Estimated by a model fitted to DFT

ML-estimated r2SCAN+rVV10 predicts that tetragonal SnO (001) with a cubic Laves phase PrPt2 (100) overlayer (remark: this method failed a lab check: work of separation) has a work of separation per unit area of 1.52 J m-2.
ML-estimated r2SCAN+rVV10 predicts that orthorhombic Rh2O3 (100) with a TaN (10-11) [P-62m] overlayer (remark: this method failed a lab check: work of separation) has a work of separation per unit area of 3.73 J m-2.
ML-estimated r2SCAN+rVV10 predicts that cubic Fe (111) with an orthorhombic Pt2Ge3 (001) overlayer has a work of separation per unit area of 3.44 J m-2.
ML-estimated r2SCAN+rVV10 gives hexagonal Ru (0001) with a C15 LuIr2 (100) overlayer a work of separation per unit area of 4.2 J m-2.
ML-estimated r2SCAN+rVV10 gives tetragonal SrTiN2 (001) with a perovskite NdRhO3 (100) overlayer a work of separation per unit area of 1.57 J m-2.
ML-estimated r2SCAN+rVV10 predicts that orthorhombic Sr2Ge (010) with a rhombohedral CaCO3 (10-14) overlayer has a work of separation per unit area of 0.89 J m-2.
ML-estimated r2SCAN+rVV10 gives Pb (111) in contact with rock salt-type LiF (001) (remark: this method failed a lab check: a work of adhesion's change between two substrates) an interface separation energy of 0.25 J m-2.
ML-estimated r2SCAN+rVV10 predicts that cubic GaN (111)A with a hexagonal Hf (10-11) overlayer (remark: this method failed a lab check: work of separation) has a work of separation per unit area of 5.06 J m-2.
ML-estimated r2SCAN+rVV10 predicts that R-3m PtTe(0001) on I41/a ZrGeO4(001) (remark: this method failed a lab check: work of separation) has a work of separation per unit area of 0.37 J m-2.
ML-estimated r2SCAN+rVV10 gives cubic BaSnO3 (110) with a β-Mo2N (001) overlayer (remark: this method failed a lab check: work of separation) a work of separation per unit area of 2.48 J m-2.
ML-estimated r2SCAN+rVV10 predicts that SiO2 (101) [P4_12_12] with a CaCu5-type YCo5 (0001) overlayer (remark: this method failed a lab check: work of separation) has a work of separation per unit area of 2.74 J m-2.
ML-estimated r2SCAN+rVV10 gives hexagonal HfB2 (10-11) with a cubic TmAu (110) overlayer a work of separation per unit area of 2.83 J m-2.
ML-estimated r2SCAN+rVV10 predicts that body-centered tetragonal In (001) with a L12 NbIr3 (110) overlayer has a work of separation per unit area of 3.68 J m-2.
ML-estimated r2SCAN+rVV10 predicts that hexagonal NbSi2 (0001) with a fcc Al (100) overlayer has a work of separation per unit area of 2.81 J m-2.
ML-estimated r2SCAN+rVV10 predicts that Cr (110) in contact with Ga2O3 (010) (β-gallia type) (remark: this method failed a lab check: a work of adhesion's change between two substrates) has an interface separation energy of 3.1 J m-2.
ML-estimated r2SCAN+rVV10 predicts that Ti (0001) in contact with spinel-type MgGa2O4 (001) (remark: this method failed a lab check: a work of adhesion's change between two substrates) has an interface separation energy of 2.59 J m-2.
ML-estimated r2SCAN+rVV10 predicts that tetragonal ZrS (001) with a cubic HfRu (100) overlayer has a work of separation per unit area of 2.42 J m-2.
ML-estimated r2SCAN+rVV10 gives tetragonal SrWO4 (112) with a cubic ThN (100) overlayer (remark: this method failed a lab check: work of separation) a work of separation per unit area of 1.56 J m-2.
ML-estimated r2SCAN+rVV10 predicts that tetragonal CuAl2 (110) with an orthorhombic Co2Si (101) overlayer has a work of separation per unit area of 4.17 J m-2.
ML-estimated r2SCAN+rVV10 gives P42/mnm IrO2(110) on Fm-3m Ni(100) a work of separation per unit area of 2.94 J m-2.
ML-estimated r2SCAN+rVV10 predicts that Ca (001) in contact with ruthenium diboride-type OsB2 (210) (remark: this method has passed no lab check, and failed one on pairs that react) has an interface separation energy of 2.44 J m-2.
ML-estimated r2SCAN+rVV10 gives antifluorite Na2Te (111) with a hexagonal Co (0001) overlayer (remark: this method failed a lab check: work of separation) a work of separation per unit area of 0.6 J m-2.
ML-estimated r2SCAN+rVV10 gives I4/mcm Mo5Si3(110) on P4/mmm FePt(101) a work of separation per unit area of 4.24 J m-2.
ML-estimated r2SCAN+rVV10 gives hexagonal BaAgSb (0001) with an orthorhombic Ag2BaSnSe4 (010) overlayer a work of separation per unit area of 0.61 J m-2.
ML-estimated r2SCAN+rVV10 predicts that Fe (110) in contact with anti-CdI2-type Nb2C (01−11) (remark: this method has passed no lab check, and failed one on pairs that react) has an interface separation energy of 4.18 J m-2.
ML-estimated r2SCAN+rVV10 gives rhombohedral RbLuSe2 (10-14) with a trigonal SrMg2Bi2 (0001) overlayer a work of separation per unit area of 0.67 J m-2.
ML-estimated r2SCAN+rVV10 gives orthorhombic Sr2PdO3 (001) with a TiSi2-type RuAl2 (001) overlayer a work of separation per unit area of 0.95 J m-2.
ML-estimated r2SCAN+rVV10 gives trigonal Hf2N2S (01-11) with a tetragonal Hf2Si (211) overlayer (remark: this method failed a lab check: work of separation) a work of separation per unit area of 1.92 J m-2.
ML-estimated r2SCAN+rVV10 predicts that orthorhombic PtGe2 (110) with a marcasite-type NiSb2 (101) overlayer has a work of separation per unit area of 1.35 J m-2.
ML-estimated r2SCAN+rVV10 predicts that trigonal Ti2O (0001) with a cubic PdCu3 (110) overlayer has a work of separation per unit area of 4.6 J m-2.
ML-estimated r2SCAN+rVV10 gives fcc Pt (100) with an α-MoB (001) overlayer a work of separation per unit area of 4.79 J m-2.
ML-estimated r2SCAN+rVV10 predicts that Fm-3m ZrN(100) on Pnma TiSi(001) has a work of separation per unit area of 2.28 J m-2.